Rough figures, taken from calculations and perturbed at random.

We consider monolayer WTeSe stacked on monolayer Bi$_2$Se$_3$ (remark: unreliable, as it has next to no gap), for which the approximate r2SCAN+rVV10 with HSE06 band edges conduction band offset E$_c$(top layer) − E$_c$(bottom layer) is 1.34 eV.
For the complex formed by a vacancy on the oxygen sublattice and niobium replacing titanium in rutile titanium dioxide (P4$_2$/mnm) (remark: sensitive to the host's soft mode; Nb_Ti–v_O(+3) may not be converged), the ΔE relative to the closest pair (lowest found, q = +3, d = 4.57 Å) expected from approximate r2SCAN is -0.39 eV.
The approximate HSE06 number for the conduction band offset E$_c$(In$_{0.5}$Al$_{0.5}$As) − E$_c$(InP) of the interface of In0.5Al0.5As on InP(001) is about 0.47 eV.
For the band offset shift (Si$_{0.5}$Ge$_{0.5}$ − Ge) of tin replacing germanium or silicon at the interface of Si$_{0.5}$Ge$_{0.5}$ grown on (001)-oriented germanium (1.55×10¹⁴ per cm²) (remark: the alloy is an ordered stand-in), approximate r2SCAN yields -0.01 eV.
Approximate r2SCAN puts the pair binding energy for Si$_{\mathrm{Ga}}^{+}$ + V$_{\mathrm{Ga}}^{0}$ -> (Si$_{\mathrm{Ga}}$-V$_{\mathrm{Ga}}$)$^{+}$ (energy released on pairing) for the complex formed by a vacancy on the gallium sublattice and silicon replacing gallium in IGZO (InGaZnO$_4$) (P2/m, an ordered alloy) (remark: the host may rearrange around Si_Ga–v_Ga(+1); Si_Ga–v_Ga can rearrange into a lower defect; the host may rearrange around v_Ga(0); v_Ga can rearrange into a lower defect) at 0.51 eV.
